Surrogate-model predictions for known or invented materials.

ML-r²SCAN run on YAl7Zn56 (space group P-6m2, No. 187) finished: phonon-limited resistivity at 300 K = 15.3 μΩ cm
ML-r²SCAN run on RhBi on Si(111), with segregated S finished: interface energy = -0.75 J/m²
ML-r2SCAN+rVV10 run on amorphous 55.6P2O5-29.6Ga2O3-14.8TiO2 (mol%) (remark: a learned potential made the glass) finished: Young's modulus = 59 GPa
ML-r2SCAN+rVV10 run on Sr7Al2Te6Se4 (space group P2/c, No. 13) finished: estimated band gap = 2.28 eV
ML-r²SCAN run on Sc7Co3 (space group Pmm2, No. 25) finished: bulk modulus = 71 GPa
ML-r2SCAN+rVV10 run on MgHgZn2Se4 (space group I-42m, No. 121) finished: bulk modulus = 59 GPa
ML-r²SCAN run on Ge2SeS3 (space group Pm, No. 6) finished: bulk modulus = 24.7 GPa
ML-r²SCAN run on TaFeCo (space group Imma, No. 74), (100) face finished: surface energy = 2.89 J/m2
ML-HSE06 + spin-orbit coupling run on In0.1875Ga0.8125N/Al0.5Ga0.5N on a (0001) Al0.6875Ga0.3125N substrate (remark: this method failed a lab check) finished: electron barrier from the first layer into the second = 1.18 eV
ML-HSE06 + spin-orbit coupling run on Al0.0625Ga0.9375As0.4375Sb0.5625/In0.0625Al0.9375As on In0.75Al0.25As(001) (remark: this method failed a lab check) finished: hole barrier from the first layer into the second = 0.72 eV
ML-r²SCAN run on Hf2Cr2InBi (space group I-42d) finished: bulk modulus = 94 GPa
ML-r2SCAN with HSE06 band edges run on ZnS(001)/Ta5Si3 interface (remark: this method failed a lab check) finished: electron barrier = 1.16 eV
ML-r²SCAN run on Li3NdAl2 (space group P-3m1) finished: bulk modulus = 41.6 GPa
ML-r²SCAN run on NaHo2Lu3O12 (space group P4/mmm, No. 123) finished: energy of formation = -2.72 eV/atom
ML-r²SCAN run on ErNiIn (space group P-62m, No. 189) finished: plasma frequency = 3.85 eV
ML-r²SCAN run on Y in Au at 550 K finished: free energy of segregation to grain boundaries = -0.44 eV
ML-r2SCAN+rVV10 run on amorphous Ga64H36 (density 2.281 g/cm³) (remark: a learned potential made the glass) finished: formation energy = 0.16 eV/atom
ML-r²SCAN run on Na3Tb6FeNi6Sb3Te8 (space group I4/mmm, No. 139) finished: bulk modulus = 59 GPa
an ML model of the study of a defect (r2SCAN, against HSE06's band edges, with one trapped carrier's self-interaction removed) run on Ca3Ga4O9 (space group Cmm2), interstitial Cu (remark: further charges may be stable) finished: defect's formation energy in mid-gap, under the growth that favours it = 0.82 eV
ML-HSE run on scandium orthoborate (space group R-3c, No. 167), Eu dopant on a Sc site (remark: further charges may be stable) finished: transition level above valence band (0/-1) = 4.37 eV
ML-r²SCAN run on CaIn2GeRh (space group I4/mmm, No. 139), (103) face finished: surface energy = 0.83 J/m2
ML-r2SCAN+rVV10 run on TiSi2(111) (Fddd)/orthorhombic LiC(101) interface (remark: this method failed a lab check) finished: work of separation = 0.59 J/m²
ML-r²SCAN run on Be3In on amorphous HfO2 (remark: a learned potential made the glass; this method failed a lab check) finished: effective work function = 3.48 eV
ML-r²SCAN run on KMoO2(AsO4) (space group Fddd, No. 70) finished: static permittivity = 9.8
an ML model of the study of a defect (r2SCAN, against HSE06's band edges) run on BaSn3O4 (space group P-62c), interstitial Li (remark: further charges may be stable) finished: defect's formation energy in mid-gap, under the growth that favours it = 1.39 eV
ML-r2SCAN+rVV10 run on InGa2S3 (space group Pnnm) finished: hole mass = 1.05 m_e
ML-r2SCAN with HSE06 band edges run on CoSn2 on 3C-SiC(001) (remark: this method failed a lab check) finished: electron barrier = 0.58 eV
ML-r2SCAN+rVV10 with HSE06 band edges run on tetragonal BiOCl(001)/cubic perovskite RbCaF3(110) interface finished: valence offset (film less substrate) = 1.56 eV
ML-r2SCAN+rVV10 run on K2Li12Te7 (space group P-3, No. 147) finished: mean lattice thermal conductivity with one isotope of each element at 300 K by the Boltzmann equation in r2SCAN = 1.53 W/(m K)
ML-r²SCAN run on Li3NbTe2S2 (space group Cmm2) finished: electronic permittivity = 4.30
ML-DD-RSH-CAM run on yttrium(III) phosphide (space group P63mc, No. 186), C dopant on a P site (remark: further charges may be stable) finished: transition level above valence band (0/-1) = 0.26 eV
ML-r2SCAN with HSE06 band edges run on Cd2SnSiP4 (space group I-4), P vacancy (remark: further charges may be stable) finished: transition level above valence band (0/-1) = 1.20 eV